A fitted model's guesses for real and hypothetical materials:

Crystal  Space group  Functional  Result
Rb2HfAs2O8  P63/mcm  ML-hybrid DFT (HSE06)  electronic dielectric constant 2.63
Ca2O4F  Cc  ML-r2SCAN+U and HSE06  electronic dielectric constant 2.66
NaLiMn4Cr6O16  Cmcm  ML-r2SCAN+U and HSE06  electronic dielectric constant 4.69
Cr2SbP6O17  P21  ML-hybrid DFT (HSE06)  electronic dielectric constant 2.89
GaAg2YS4  P1  ML-DFT (r2SCAN)  high-frequency dielectric constant ε_∞ (r2SCAN) 6.60
BiSr2SbO6  R-3  ML-hybrid DFT (HSE06)  electronic dielectric constant 4.39
MoV2O8  Pmmn  ML-DFT (r2SCAN)  electronic dielectric constant 5.76
NbLiSiO5  C2/c  ML-DFT (r2SCAN)  electronic dielectric constant 3.89
Ba6Ra4Sn5Te10Se10  P21/m  ML-hybrid DFT (HSE06)  electronic dielectric constant 6.55
MgCr2TeO8  Cmmm  ML-r2SCAN+U and HSE06  electronic dielectric constant 4.53
YIn3O3(OH)5F  Pmn21  ML-DFT (r2SCAN)  high-frequency dielectric constant ε_∞ (r2SCAN) 3.44
MgTa2O6  Pbcn  ML-DFT (r2SCAN)  electronic dielectric constant 4.29
CoSbS  P213  ML-DFT (r2SCAN)  electronic dielectric constant 20.8
Ba16Ge7SiS32  P1  ML-DFT (r2SCAN)  high-frequency dielectric constant ε_∞ (r2SCAN) 4.88
LaAsP4  P21/m  ML-DFT (r2SCAN)  high-frequency dielectric constant ε_∞ (r2SCAN) 11.2
FeBe3O4  P-43m  ML-HSE06, on the structure from r2SCAN+U  electronic dielectric constant 3.40